Estimates, from a fitted model

For each compound: ML-estimated band gap E_g [electron volts]; ML-estimated melting point [kelvin]; ML-estimated electronic dielectric constant; ML-estimated thermal conductivity [W/(m K)]
Ba2MnSe4Tb is 1.62, 1700, 6.2, 1.08
Rb₄SiS₄ is 3.50, 1000, 3.3, 0.65
Sb₁.₈₈Bi₀.₁₂Se₃ is 1.05, 870, 16, 0.76
Ga₆SbP₅ is 1.81, 1400, 10, 16.2
Cs3Hg4I11 is 2.60, 570, 4.2, 0.264
B₂Sn₀.₉₄Ti₀.₀₆O₅ (No. 58) is 4.83, 1500, 3.1, 7.1
Ge2Sb2O4S is 2.29, 1000, 6.1, 1.94
Be₀.₄₁Zn₀.₅₉O is 4.65, 1900, 3.3, 15.7